- americium gallium oxide (Am₄Ga₂O₉) in P2₁/c, no. 14, (011) surface: ML-r²SCAN ionisation energy 4.06 eV
- F4 Ge1 Zn1 (011) in Pnma, no. 62: ML-r²SCAN ionisation energy 7.20 eV
- Mn3 O16 P4 Zn3 (001) in P2₁/c, no. 14: ML-r2SCAN+U ionisation energy 6.34 eV
- MgAlO2Br in Cmcm, (010) surface: ML-r²SCAN ionisation energy 7.44 eV
- lithium indium sulfide (LiInS₂) in I-42d, no. 122, (110) surface: ML-r2SCAN+rVV10 ionisation energy 6.48 eV
- As1 Ba3 In1 P2 (100) in Cmce, no. 64: ML-r²SCAN ionisation energy 3.19 eV
- Mg2NiO3 in P-3m1, (10-10) surface: ML-r2SCAN+U ionisation energy 5.84 eV
- K3NaSn4O6 in R3, (01-12) surface: ML-r2SCAN+rVV10 ionisation energy 3.32 eV
- As1 Bi3 Se3 (10-2) in P2₁/m, no. 11: ML-r²SCAN ionisation energy 5.11 eV
- Br3 H3 N1 Sc1 (001) in P-1, no. 2: ML-r²SCAN ionisation energy 7.04 eV
- calcium lutetium oxide (CaLu₄O₇) in P-1, no. 2, (001) surface: ML-r²SCAN ionisation energy 5.46 eV
- scandium indium aluminum oxide (ScIn₅Al₆O₁₈) in Pmc2₁, no. 26, (010) surface: ML-r²SCAN ionisation energy 7.01 eV
- CaLa2Se4 in P2/m, (110) surface: ML-r2SCAN+rVV10 ionisation energy 5.41 eV
- HfZrON2 in I4mm, (112) surface: ML-r²SCAN ionisation energy 4.56 eV
- Mg4P6N12S in I-43m, (100) surface: ML-r²SCAN ionisation energy 5.05 eV
- thallium praseodymium fluoride (TlPrF₄) in Pnma, no. 62, (001) surface: ML-r²SCAN (remark: 4f levels left out) ionisation energy 6.28 eV